# Estimates from a network trained on simulations for known or invented materials (not calculations)

[ML-r²SCAN] Mg₂Ga₂O₃ (#194): interband contribution to ε2 at 2 eV = 5.16
[ML-r²SCAN] La₂NiRh₃ (#166): interband contribution to ε2 at 2 eV = 23.5